# Estimates from a network trained on simulations for real and hypothetical materials (not simulated directly)

an ML model of a dielectric-dependent hybrid + SOC predicts that a LaGaxSc1−xO3 (x = 0.25)/Ba0.5Sr0.5Zr0.25Sn0.75O3 heterostructure on BaSnO3(001) (remark: this method failed a lab check) has a conduction band offset of Ba0.5Sr0.5Zr0.25Sn0.75O3 with respect to LaGa0.25Sc0.75O3 of -1.8 eV.